Calculated results with some random noise added

rutile GeO2 in P4_2/mnm, oxygen divacancy (VO–VO) by approximate hybrid DFT (HSE06) (remark: v_O–v_O(+4) may not be converged) -> pairing energy (positive means attraction) for (V_O-V_O)^{4+} formed from V_O^{2+} + V_O^{2+} -1.13 eV
h-BN in P63/mmc, O on N's site next to interstitial H by approximate hybrid DFT (HSE06) (remark: O_N–H_i(+2) is lower with its parts further apart) -> pairing energy (positive means attraction) for Fermi energy at the valence band edge -3.05 eV
hexagonal La2O3, N-Zr pair (NO–ZrLa) by approximate hybrid DFT (HSE06) (remark: a level of Zr_La(0) may be missing) -> pairing energy (positive means attraction) for neutral defects 2.76 eV
wurtzite GaN in P63mc, C on N's site next to Sc on Ga's site by approximate hybrid DFT (HSE06) -> pairing energy (positive means attraction) for (C_N-Sc_Ga)^{0} formed from C_N^{0} + Sc_Ga^{0} -0.11 eV
diamond cubic Si in Fd-3m, B on Si's site next to Pt on Si's site by approximate hybrid DFT (HSE06) -> pairing energy (positive means attraction) for neutral defects 0.83 eV
β-Ga2O3 in C2/m, Be on Ga's site next to Hf on Ga's site by approximate hybrid DFT (HSE06) -> pairing energy (positive means attraction) for Fermi energy at the conduction band edge 0.52 eV
wurtzite AlN in P6_3mc, Be-Zr pair (BeAl–ZrAl) by approximate hybrid DFT (HSE06) -> pairing energy (positive means attraction) for (Be_Al-Zr_Al)^{+} formed from Be_Al^{0} + Zr_Al^{+} -0.02 eV
baddeleyite-type HfO2, Al-Al pair (AlHf–AlHf) by approximate hybrid DFT (HSE06) -> pairing energy (positive means attraction) for (Al_Hf-Al_Hf)^{2-} formed from Al_Hf^{-} + Al_Hf^{-} -0.08 eV